1. monoclinic SbPO3 (space group Cc): ML-r2SCAN+rVV10 and r2SCAN hole polaron mass 3.8 m_e
2. monoclinic ordered CuScTe0.5S1.5 (space group C2): ML-DFT (r2SCAN) largest clamped film e31f 0.248 C/m²
3. trigonal Mg8Sb3PO18 (space group P-3c1): ML-r2SCAN + spin-orbit coupling conduction spin splitting 0.0 meV
4. hexagonal Mn2Al2Zn5Ni5Ag2 (space group P63mc): ML-DFT (r2SCAN) interband ε2 (1.25 eV) 22.2